Surrogate-model predictions

Calculations on Fe on the Be sublattice in the first coordination shell of As occupying one Be site in wurtzite BeO (P63mc) with ML-predicted HSE06 yield a neutral binding energy of 0.63 eV.
With ML-estimated HSE06, we obtain for Sn on Hf's site next to interstitial K in monoclinic HfO2 a fixed-charge binding energy for Sn_Hf(-2) + K_i(+1) → Sn_Hf–K_i(-1) of 0.8 eV.